Machine-learning estimates, not calculations

B2 SmRh(100)/orthorhombic PbCl2(100) junction by ML-r²SCAN+rVV10 (remark: this method failed a lab check: work of separation) → ideal work of separation 1.81 J/m²
Fm-3m Pt(110) on Pm-3m HfIr3(100) by ML-r²SCAN+rVV10 → ideal work of separation 5.46 J/m²
R-3m NaYS2(10-14) on F-43m ZnSe(110) by ML-r²SCAN+rVV10 → ideal work of separation 0.56 J/m²
cubic KMgF3(100)/tetragonal ZnSiAs2(100) junction by ML-r²SCAN+rVV10 → ideal work of separation 0.24 J/m²
hexagonal LiPd(0001)/hexagonal Hf5Al3N(10-10) junction by ML-r²SCAN+rVV10 → ideal work of separation 3.83 J/m²
orthorhombic ZrSi(111)/C49 ZrSi2(010) junction by ML-r²SCAN+rVV10 → ideal work of separation 3 J/m²
orthorhombic Zr3AlN(001)/cubic Ca(110) junction by ML-r²SCAN+rVV10 → ideal work of separation 1.7 J/m²
cubic GaSb(100)/defect chalcopyrite ZnIn2Te4(100) junction by ML-r²SCAN+rVV10 → ideal work of separation 1.18 J/m²
film of Cr(110) on SnO2(100) by ML-r²SCAN+rVV10 (remark: this method failed a lab check: a work of adhesion's change between two substrates) → ideal work of separation 3.97 J/m²
cubic CoSi2(110)/cubic LaSn3(110) junction by ML-r²SCAN+rVV10 → ideal work of separation 1.96 J/m²
monoclinic NbAs2(10-1)/hexagonal BaAgSb(10-12) junction by ML-r²SCAN+rVV10 (remark: this method failed a lab check: work of separation) → ideal work of separation 1.15 J/m²
CaF2-type NiSi2(111)/orthorhombic Ag2SO4(001) junction by ML-r²SCAN+rVV10 (remark: this method failed a lab check: work of separation) → ideal work of separation 1.37 J/m²
Fe(110) on Si3N4(10−10) (β-silicon nitride structure) by ML-r²SCAN+rVV10 (remark: this method failed its lab check) → ideal work of separation 3.14 J/m²
orthorhombic Pd3Te2(010)/tetragonal FeNi(001) junction by ML-r²SCAN+rVV10 → ideal work of separation 2.82 J/m²
I4/mmm In(001) on Pm-3m VTc(100) by ML-r²SCAN+rVV10 → ideal work of separation 3.56 J/m²
film of Ca(111) on AlN(11−20) by ML-r²SCAN+rVV10 (remark: this method failed its lab check) → ideal work of separation 1.92 J/m²
film of Ru(0001) on CaO(110) by ML-r²SCAN+rVV10 (remark: this method failed a lab check: a work of adhesion's change between two substrates) → ideal work of separation 1.62 J/m²
Co2Si-type Ni2Ge(001)/orthorhombic Cu3Ge(100) junction by ML-r²SCAN+rVV10 → ideal work of separation 3.06 J/m²
ζ-Fe2N-type W2C(101)/zircon-type ThSiO4(100) junction by ML-r²SCAN+rVV10 (remark: this method failed a lab check: work of separation) → ideal work of separation 1.69 J/m²
rhombohedral Ca2AsI(0001)/rhombohedral KLaO2(0001) junction by ML-r²SCAN+rVV10 → ideal work of separation 0.19 J/m²
CsCl-type TbMg(100)/cubic AuZn(100) junction by ML-r²SCAN+rVV10 → ideal work of separation 3.2 J/m²
orthorhombic Sc2S3(001)/trigonal ZrS2(0001) junction by ML-r²SCAN+rVV10 → ideal work of separation 0.37 J/m²
hexagonal NiSb(0001)/hexagonal LiPd(10-10) junction by ML-r²SCAN+rVV10 → ideal work of separation 2.99 J/m²
hexagonal NbAu2(10-10)/trigonal Li2CeP2(0001) junction by ML-r²SCAN+rVV10 (remark: this method failed a lab check: work of separation) → ideal work of separation 2.32 J/m²
orthorhombic YGe3(010)/orthorhombic HfSi(001) junction by ML-r²SCAN+rVV10 → ideal work of separation 2.45 J/m²
orthorhombic Ta5B6(010)/hexagonal ZnO(10-10) junction by ML-r²SCAN+rVV10 (remark: this method failed a lab check: work of separation) → ideal work of separation 2.05 J/m²
orthorhombic Ru5Si3(010)/PbFCl-type LaSF(001) junction by ML-r²SCAN+rVV10 (remark: this method failed a lab check: work of separation) → ideal work of separation 1.66 J/m²
cubic InSb(110)/cubic SrTe(100) junction by ML-r²SCAN+rVV10 → ideal work of separation 0.25 J/m²
Ti(0001) on ZrN(001) (rock salt structure) by ML-r²SCAN+rVV10 (remark: this method has passed no lab check, and failed one on pairs that react) → ideal work of separation 3.43 J/m²
hexagonal NbSe2(0001)/antifluorite Be2C(111) junction by ML-r²SCAN+rVV10 (remark: this method failed a lab check: work of separation) → ideal work of separation 0.78 J/m²
cubic InAs(110)/cubic CaF2(110) junction by ML-r²SCAN+rVV10 → ideal work of separation 0.32 J/m²
cubic AuZn(111)/hexagonal MoSe2(0001) junction by ML-r²SCAN+rVV10 (remark: this method failed a lab check: work of separation) → ideal work of separation 0.65 J/m²